Rough figures, taken from calculations and perturbed at random

[approximate HSE06] wurtzite AlN, substitutional Be on the Al sublattice next to interstitial H: binding energy (positive if they attract) (Fermi level at the valence band's top) = 0.45 eV
[approximate HSE06] wurtzite GaN, Ga vacancy beside S substituting for N (remark: S_N–v_Ga can rearrange into a lower defect): binding energy of the -2 complex = 2.83 eV
[approximate HSE06] 4H-SiC (space group P63mc), vanadium (V, which isn't a vacancy) on Si's site next to a vacancy of C: binding energy of the complex (Fermi energy at the valence band edge, positive means attraction) = -0.72 eV
[approximate HSE06] monoclinic HfO2, C at a site normally held by O adjacent to Ta occupying one Hf site (remark: the host may rearrange around C_O–Ta_Hf(+5); C_O–Ta_Hf(+5) may not be converged): fixed-charge binding energy for C_O(+4) + Ta_Hf(+1) → C_O–Ta_Hf(+5) = -0.71 eV
[approximate HSE06] monoclinic ZrO2 (space group P21/c), F atom at an interstitial site beside Ge at a Zr site (remark: Ge_Zr–F_i can rearrange into a lower defect; the host may rearrange around F_i(0); F_i can rearrange into a lower defect): binding energy in the neutral charge state = 0.25 eV
[approximate HSE06] alpha-Al2O3 (space group R-3c), C_O substitutional defect adjacent to Ti on the Al sublattice: binding energy (positive if they attract) (C_O(-1) + Ti_Al(0) → C_O–Ti_Al(-1)) = 2.16 eV
[approximate HSE06] α-quartz SiO2 (space group P3221), complex of substitutional fluorine on the oxygen sublattice and a F_i interstitial (remark: F_i can rearrange into a lower defect): fixed-charge binding energy for F_O(-1) + F_i(-1) → F_O–F_i(-2) = -0.85 eV
[approximate HSE06] HfZrO4 (space group Pc), 1NN complex of F substituting for O with the La-on-Hf substitution, an ordered alloy: binding energy in the neutral charge state = 5.08 eV
[approximate HSE06] diamond cubic Si (space group Fd-3m), nearest-neighbor pair of Sb on the Si site and a Ga_Si substitution: pair binding energy at total charge 0 = 0.06 eV